Estimates, from a fitted model

For each compound: ML-estimated Debye temperature θ_D [K]; ML-estimated melting point [kelvins]
cesium nickel phosphide CsNi2P2 246 1342
SYMg4 370 1231
Bi2BPt 158 921
intermetallic Sc3Tl 270 1625
intermetallic Ta0.75Nb0.25 (#229) 252 2985
As0.93Ta0.07S2 195 658
intermetallic Dy2Ga 231 1463
Na3Cd2SbS6 232 978
iridium rhodium selenide Ir0.637Rh0.273Se2 241 1416
Ba0.92Ni4Sb8.7Sn3.3 263 1100
intermetallic V0.26Ta0.74 253 2528
intermetallic LaOs4Sn12 258 1468
barium cobalt sulfide Ba3Co2S6 250 1462
Dy0.02Y0.98F3 443 1466
tantalum vanadium silicide Ta2V3.32Si0.68 380 2238
N0.97Al0.03 138 129
platinum cobalt telluride PtCoTe5 218 1162
Mg2ZrCu2Sn3 311 1166
P63/mmc AlMnPd 325 1492
Li2Pd3Si 270 1255
Ba2H6Pd (#225) 263 1077
LaSn2Pd3 220 1501
CeGe2Ni3 315 1521
intermetallic Y2In8Rh 230 1305
strontium gold silicide SrAuSi2 309 1394
potassium magnesium aluminum hydride K2Mg2AlH9 513 815
La3As4.8Pd20S1.2 237 1440
Dy2Mn3P7Au9 204 1198
magnesium manganese sulfide MgMn2S3 389 1647
intermetallic EuGa2Ir3 275 1958
intermetallic RhGa2Ni (#225) 325 1474
yttrium platinum boride YPt2B2 246 1871